| compound | space group | method | incompressibility [GPa] |
|---|---|---|---|
| cubic Sc-Ag-Os compound Sc₃AgOs₄ | Im3̄m, No. 229 | ML-DFT (r2SCAN) | 193 |